Estimated by a model fitted to DFT

Task: estimate the ML-predicted r2SCAN+rVV10 result for cubic ScB₁₂(110) grown on hexagonal Cd(101̄1).
Answer: work of separation 2.05 J/m^2

Q: What does ML-predicted r2SCAN+rVV10 give for tetragonal VNi₃(101) grown on hexagonal YB₂(101̄1)?
A: The work of separation is 4.28 J/m^2.

Q: What does ML-predicted r2SCAN+rVV10 give for hexagonal Ho(101̄0) grown on orthorhombic Zr₂Se(100)?
A: The work of separation is 2.16 J/m^2.

Task: estimate the ML-predicted r2SCAN+rVV10 result for an Al(001)/RuO₂(101) (rutile type) stack (remark: this method has passed no lab check, and failed one on pairs that react).
Answer: work of separation 4.17 J/m^2

Q: What does ML-predicted r2SCAN+rVV10 give for Ce(001) on In2O3(11−20) (corundum structure) (remark: this method failed a lab check: a work of adhesion's change between two substrates)?
A: The work of separation is 3.78 J/m^2.

Q: What does ML-predicted r2SCAN+rVV10 give for an AgMg(110)/AlPO₄(101̄2) (berlinite type) stack (remark: this method failed a lab check: a work of adhesion's change between two substrates)?
A: The work of separation is 0.78 J/m^2.

Q: What does ML-predicted r2SCAN+rVV10 give for tetragonal CuAl₂(110) grown on hexagonal Ti₃Al(101̄0)?
A: The work of separation is 3.35 J/m^2.

Task: estimate the ML-predicted r2SCAN+rVV10 result for Immm Nb3B4(001) on Pnma Co2Si(100).
Answer: work of separation 5.86 J/m^2

Q: What does ML-predicted r2SCAN+rVV10 give for cubic Rb₂Te(111) grown on hexagonal Zr₂N₂S(0001)?
A: The work of separation is 0.41 J/m^2.

Q: What does ML-predicted r2SCAN+rVV10 give for P63/mmc Ti2GaN(0001) on P-3m1 Ta2C(10-10)?
A: The work of separation is 7.57 J/m^2.

Q: What does ML-predicted r2SCAN+rVV10 give for orthorhombic TiGe₂(111) grown on cubic ZrRu(110)?
A: The work of separation is 3.08 J/m^2.

Q: What does ML-predicted r2SCAN+rVV10 give for orthorhombic PtF₄(010) grown on cubic NaCl(100)?
A: The work of separation is 0.39 J/m^2.

Task: estimate the ML-predicted r2SCAN+rVV10 result for rhombohedral PdCoO₂(011̄5) grown on orthorhombic Ba₂ZnBi₂(010) (remark: this method failed a lab check: work of separation).
Answer: work of separation 1.86 J/m^2

Task: estimate the ML-predicted r2SCAN+rVV10 result for Pbca HfO2(010) on Cmc21 Zn2PN3(100).
Answer: work of separation 2.98 J/m^2

Task: estimate the ML-predicted r2SCAN+rVV10 result for tetragonal Bi₂OS₂(001) grown on cubic MgSc₂S₄(100).
Answer: work of separation 0.55 J/m^2

Task: estimate the ML-predicted r2SCAN+rVV10 result for monoclinic NbSe₃(001) grown on cubic AlAs(110) (remark: this method failed a lab check: work of separation).
Answer: work of separation 0.51 J/m^2